Surrogate-model predictions for possibly hypothetical materials (not first-principles results):

When SnWF5 [C2/c] is calculated with ML-r²SCAN+U, the average electron effective mass is 0.8 m0.
When MgLaAgS3 [Cmcm] is calculated with ML-r²SCAN+rVV10, the average electron effective mass is 0.9 m0.
When Y2AgH15C11ClO5 [C2, #5] is calculated with ML-r²SCAN+rVV10, the average electron effective mass is 6 m0.
We ran ML-r²SCAN+rVV10 on NaCa2Br5 [Cmcm, #63] and found that its average electron effective mass is 0.5 m0.
When Bi2Mg8O11 [P2, #3] is calculated with ML-r²SCAN+U, the average electron effective mass is 0.6 m0.
When MgZnTe2 [Cm, #8] is calculated with ML-r²SCAN+rVV10, the average electron effective mass is 0.18 m0.
We ran ML-DFT-r2SCAN on Ba3BN3 [P212121, #19] and found that its average electron effective mass is 0.9 m0.
When K2EuWO4(AsO4) [Ibca, #73] is calculated with ML-DFT-r2SCAN, the average electron effective mass is 42 m0.
When PbAc2Sc2S7 [P-6m2, #187] is calculated with ML-r²SCAN+rVV10, the average electron effective mass is 0.9 m0.
We ran ML-DFT-r2SCAN on Y3O3(OH)Se [P-1, #2] and found that its average electron effective mass is 1.0 m0.
We ran ML-HSE06 with spin-orbit coupling where it matters, over all directions on Al5IrSi3O15 [P21/m] (carriers: both) and found that its average electron effective mass is 1.3 m0.
When BeCoCr4O8 [Pm] is calculated with ML-DFT-r2SCAN, the average electron effective mass is 6 m0.